Estimated by a model fitted to DFT

Compound & Method & Work of separation [J/m²] \\
\hline
fcc Pb (111) on cubic Nb3Pt (111) & ML-predicted r2SCAN+rVV10 & 2.6 \\
bcc Na (111) on C15 HfMo2 (111) & ML-predicted r2SCAN+rVV10 & 1.6 \\